Machine-learning estimates, not calculations

Compound & Space group & Case & Method & Result \\
\hline
hafnium zirconate & Pc & substitutional Ga impurity at the Hf site next to an O self-interstitial (Ga_Hf–O_i), ordered arrangement of the alloy atoms & ML-estimated HSE & binding energy (positive if they attract) (Fermi level at mid-gap) 0.14 eV \\
c-elemental silicon & - & substitutional Ti next to a Na interstitial (Ti_Si–Na_i) & ML-HSE & binding energy (positive if they attract) (Fermi level at the valence band's top) 0.18 eV \\
cubic gallium monophosphide & - & substitutional S impurity at the P site next to a substitutional Se impurity at the P site (S_P–Se_P) & surrogate HSE & binding energy (positive if they attract) (between neutral defects) -0.23 eV \\
monoclinic zirconium(IV) oxide & P21/c & substitutional Ca impurity at the Zr site next to a Cu interstitial (Ca_Zr–Cu_i) & surrogate HSE & binding energy (positive if they attract) (Ca_Zr(-2) + Cu_i(-1) → Ca_Zr–Cu_i(-3)) 0.09 eV \\
wurtzite BeO & P63mc & As on Be's site next to F on O's site & surrogate HSE & binding energy (positive if they attract) (As_Be(-1) + F_O(-1) → As_Be–F_O(-2)) 3.38 eV \\
alpha-quartz silicon(IV) oxide & - & substitutional B impurity at the Si site next to a substitutional K impurity at the Si site (B_Si–K_Si) & ML-estimated HSE & binding energy (positive if they attract) (B_Si(+1) + K_Si(+1) → B_Si–K_Si(+2)) 2.09 eV \\
4H-carborundum & - & substitutional Ca impurity at the C site next to a substitutional Cr impurity at the C site (Ca_C–Cr_C) & estimated HSE & binding energy (positive if they attract) (Ca_C(+1) + Cr_C(+2) → Ca_C–Cr_C(+3)) 0.72 eV \\
ZB indium monophosphide & - & substitutional C impurity at the In site next to a substitutional La impurity at the In site (C_In–La_In) & ML-estimated HSE & binding energy (positive if they attract) (C_In(+1) + La_In(0) → C_In–La_In(+1)) 0.48 eV \\